Formula & Theory & Remark & Electron barrier [eV] \\
\hline
a-Hf₀.₈Y₀.₂O₁.₉/indium phosphide insulator-semiconductor interface & ML-r2SCAN with hybrid band edges & a learned potential made the glass; this method failed a lab check & 2.6 \\
a-ZnO₀.₇₃N₀.₁₈/indium antimonide insulator-semiconductor interface & ML-r2SCAN with hybrid band edges & a learned potential made the glass; this method failed a lab check & 0.8 \\
amorphous Ga0.8Si0.2O1.16N0.29 on SiGe3 & ML-r2SCAN with hybrid band edges & a learned potential made the glass; this method failed a lab check & 0.5 \\
a-Sr₀.₉Ge₀.₁O₁.₅₅/4H-SiC insulator-semiconductor interface & ML-r2SCAN with hybrid band edges & a learned potential made the glass; this method failed a lab check & -0.3 \\
a-LaO₀.₉₁P₀.₃₉/InAlAs₂ insulator-semiconductor interface & ML-r2SCAN with hybrid band edges & a learned potential made the glass; this method failed a lab check & 1.2 \\
amorphous Ta0.8Zr0.2O2.4 on 4H-SiC & ML-r2SCAN with hybrid band edges & a learned potential made the glass; this method failed a lab check & 0.3 \\
a-Be₂Pr₂O₅/ML tungsten diselenide insulator-semiconductor interface & ML-r2SCAN with hybrid band edges & a learned potential made the glass; this method failed a lab check; 4f levels left out & 3.0 \\
a-Si₀.₆La₀.₄O₁.₈/ML molybdenum ditelluride insulator-semiconductor interface & ML-r2SCAN with hybrid band edges & a learned potential made the glass; this method failed a lab check & 2.6 \\
a-B₀.₈Mg₀.₂O₁.₄/gallium nitride insulator-semiconductor interface & ML-r2SCAN with hybrid band edges & a learned potential made the glass; this method failed a lab check & 4.2 \\
a-Nb₀.₇Ga₀.₃O₂.₂/4H-SiC insulator-semiconductor interface & ML-r2SCAN with hybrid band edges & a learned potential made the glass; this method failed a lab check & 0.0 \\
a-B₀.₈Sr₀.₂O₁.₄/gallium nitride insulator-semiconductor interface & ML-r2SCAN with hybrid band edges & a learned potential made the glass; this method failed a lab check & 3.6 \\
a-Sr₀.₈Ti₀.₂O₁.₂/gallium nitride insulator-semiconductor interface & ML-r2SCAN with hybrid band edges & a learned potential made the glass; this method failed a lab check & 1.5 \\
a-Sc₀.₆Ac₀.₄O₁.₅/germanium insulator-semiconductor interface & ML-r2SCAN with hybrid band edges & a learned potential made the glass; this method failed a lab check & 2.7 \\
a-Ta₀.₇Bi₀.₃O₂.₂/ML tungsten disulfide insulator-semiconductor interface & ML-r2SCAN with hybrid band edges & a learned potential made the glass; this method failed a lab check & 0.8 \\
amorphous Ta0.7Ho0.3O2.2 on Ga2AsSb & ML-r2SCAN with hybrid band edges & a learned potential made the glass; this method failed a lab check; 4f levels left out & 1.9 \\
a-TiO₂/gallium phosphide insulator-semiconductor interface & ML-r2SCAN with hybrid band edges & a learned potential made the glass; this method failed a lab check & 0.0 \\
a-Ta₀.₆Ge₀.₄O₂.₃/4H-SiC insulator-semiconductor interface & ML-r2SCAN with hybrid band edges & a learned potential made the glass; this method failed a lab check & 0.7 \\
amorphous Ta1O1.52N0.65 on monolayer WS2 & ML-r2SCAN with hybrid band edges & a learned potential made the glass; this method failed a lab check & 0.3 \\
a-Ho₀.₈Mg₀.₂O₁.₄/gallium nitride insulator-semiconductor interface & ML-r2SCAN with hybrid band edges & a learned potential made the glass; this method failed a lab check; 4f levels left out & 1.3 \\
a-ErTaO₄/gallium phosphide insulator-semiconductor interface & ML-r2SCAN with hybrid band edges & a learned potential made the glass; this method failed a lab check; 4f levels left out & 1.1 \\
a-Al₀.₅Sm₀.₅O₁.₀₉N₀.₂₇/gallium nitride insulator-semiconductor interface & ML-r2SCAN with hybrid band edges & a learned potential made the glass; this method failed a lab check; 4f levels left out & 1.5 \\
a-Zr₀.₇Y₀.₃O₁.₈₅/ML molybdenum disulfide insulator-semiconductor interface & ML-r2SCAN with hybrid band edges & a learned potential made the glass; this method failed a lab check & 2.5 \\
a-Hf₀.₇Sc₀.₃O₁.₈₅/gallium nitride insulator-semiconductor interface & ML-r2SCAN with hybrid band edges & a learned potential made the glass; this method failed a lab check & 1.8 \\
a-Si₀.₇B₀.₃O₁.₁₃N₀.₄₈/gallium arsenide insulator-semiconductor interface & ML-r2SCAN with hybrid band edges & a learned potential made the glass; this method failed a lab check & 3.7 \\
amorphous BVO4 on GaN & ML-r2SCAN with hybrid band edges & a learned potential made the glass; this method failed a lab check & 1.1 \\
a-Ti₀.₈Sn₀.₂O₂/gallium nitride insulator-semiconductor interface & ML-r2SCAN with hybrid band edges & a learned potential made the glass; this method failed a lab check & 0.5 \\
a-ScPO₄/gallium nitride insulator-semiconductor interface & ML-r2SCAN with hybrid band edges & a learned potential made the glass; this method failed a lab check & 3.4 \\
a-Mg₂Ta₂O₇/Ga₂AsSb insulator-semiconductor interface & ML-r2SCAN with hybrid band edges & a learned potential made the glass; this method failed a lab check & 2.2 \\
a-Tm₀.₉Zn₀.₁O₁.₄₅/gallium nitride insulator-semiconductor interface & ML-r2SCAN with hybrid band edges & a learned potential made the glass; this method failed a lab check; 4f levels left out & 1.2 \\
a-Tb₀.₈B₀.₂O₁.₅/gallium nitride insulator-semiconductor interface & ML-r2SCAN with hybrid band edges & a learned potential made the glass; this method failed a lab check; 4f levels left out & 1.8 \\
amorphous Si0.7P0.3O2.15 on Si & ML-r2SCAN with hybrid band edges & a learned potential made the glass; this method failed a lab check & 3.3 \\
amorphous BeO on monolayer WSe2 & ML-r2SCAN with hybrid band edges & a learned potential made the glass; this method failed a lab check & 3.3 \\